Estimates only: a machine-learned model predicted what each named method would give, and no value below is a calculation or measurement. Some random noise has been added.

Estimated r2SCAN meta-GGA | a single Zn atom replacing Si at the interface between Zr2Si (relaxed from COD 2310931) and Si (111) (remark: an idealized interface) | interfacial dopant segregation energy | -1.5 eV
Based on estimated r2SCAN meta-GGA, the dopant segregation energy (best interface site relative to the semiconductor interior, negative if the interface is preferred) for a substitutional Al atom placed at the Cd-on-Si (110) interface (remark: an idealized interface) is estimated at -0.4 eV.
We report the estimated r2SCAN meta-GGA segregation energy for LaGe (relaxed from COD 7222537) on Si (110) with the Al interstitial at the interface (remark: an idealized interface) as about -2.42 eV.
With estimated r2SCAN meta-GGA, the interfacial segregation energy (energy at the preferred interface site, taking the semiconductor interior as zero) for one Mo atom in an interstitial position at the buried interface of LaGa2-covered Si (100) (remark: an idealized interface) is -1.1 eV.
